Estimates for ideal, clean interfaces

Calculations on Re(0001) on SiO2(0001) (quartz structure) with ML-r²SCAN+rVV10 (remark: this method failed a lab check: a work of adhesion's change between two substrates) yield a separation work of 0.35 J m⁻².
Calculations on the hexagonal NbSe2(0001)/orthorhombic BaMgF4(010) interface with ML-r²SCAN+rVV10 (remark: this method failed a lab check: work of separation) yield an ideal work of separation (W_sep) of 0.28 J m⁻².